A (01-1)-oriented surface of Sr2In2MgTi3O12 (space group P1, No. 1) was studied in ML-r²SCAN, where its surface energy σ equals 1.2 J/m². Within ML-r²SCAN, Ti3Al on amorphous ZrO2 (remark: a learned potential made the glass; this method failed a lab check) is found to have an effective work function of 3.8 eV. Na3InTiS4 (space group P-43m) was studied in ML-r2SCAN+rVV10, where its hole effective mass equals 2.5 mₑ. Pt2AuZnIn2 (space group P-6m2, No. 187) was studied in ML-r²SCAN, where its Drude plasma energy ħΩ_p equals 6.7 eV. An Y_{Sr} center in Sr4ZrN4 (space group P-1, No. 2) was studied in ML-r2SCAN with HSE06 band edges (remark: further charges may be stable), where its (0/+) donor level above the valence band equals 1.9 eV. A (01-12)-oriented surface of Zn4Ga5Al3O16 (space group R-3m, No. 166) (from the bulk band edges) was studied in ML-r²SCAN, where its VBM depth below vacuum equals 6.9 eV. Na6Mg2Al2HfSnO12 (space group C2, No. 5) was studied in ML-r²SCAN (remark: without LO-TO splitting), where its highest phonon wavenumber at q = 0 (without LO–TO splitting) equals 674 cm⁻¹. Within ML-r2SCAN+rVV10 with HSE06 band edges, Ir(001) on WO3(−101) (monoclinic tungsten trioxide structure) is found to have a Schottky barrier to the conduction band of 0.1 eV. Na6CeNb5F36 (space group P1, No. 1) was studied in ML-optB86b-vdW, where its E_f equals -3.2 eV per atom. A Co_{Al} center in CsAlO2 (space group R-3m, No. 166) was studied in an ML model of the study of a defect (r2SCAN, against HSE06's band edges) (remark: further charges may be stable), where its defect formation energy at mid-gap under the most favorable growth conditions equals 0.3 eV. Within ML-DD-RSH-CAM, a Zn_{In} center in YZnInSe3 (space group Cmcm, No. 63) (remark: further charges may be stable) is found to have a (-/0) acceptor level above the valence band of 1.4 eV. hexagonal Co(0001) with a hexagonal La(0001) overlayer was studied in ML-r2SCAN+rVV10 (remark: this method failed a lab check), where its ideal work of separation (W_sep) equals 3.2 J/m².